# Machine-learning estimates for real and hypothetical materials

Within ML-r2SCAN+rVV10, Fe (110)/TaN (001) (rock salt type) (remark: this method failed a lab check) is found to have a contact angle θ of 78 degrees. Within ML-r2SCAN+rVV10, Cu3Au(111) on ZrO2(110) (polar orthorhombic hafnia structure) (remark: this method failed a lab check) is found to have a contact angle θ of 104 degrees. Within ML-r2SCAN+rVV10, TiAl (101)/scheelite-type LiYF₄ (112) (remark: this method failed a lab check) is found to have a contact angle θ of 131 degrees. Within ML-r2SCAN+rVV10, Rh(111) on N-ended TaN(11−21) (ε-TaN structure) (remark: this method failed a lab check) is found to have a contact angle θ of 72 degrees.